These calculated values have been blurred a little, so none is exact

β-Ga2O3 [C2/m], nitrogen on the oxygen site complexed with chlorine on the oxygen site by approximate HSE06 -> (+/0) CTL above the VBM 1.48 eV
wurtzite GaN [P63mc], Fe on Ga's site next to Sn on Ga's site by approximate HSE06 -> (+/0) CTL above the VBM 2.52 eV
alpha-Al2O3 [R-3c], N on O's site next to Zn on Al's site by approximate HSE06 -> (-/2-) CTL above the VBM 4.15 eV
o-HfO2 [Pca21], vacancy on the oxygen sublattice complexed with a vacancy on the hafnium sublattice by approximate HSE06 (remark: v_Hf–v_O(-4) may not be converged; v_Hf–v_O(-6) may not be converged) -> (4-/6-) CTL above the VBM 6.06 eV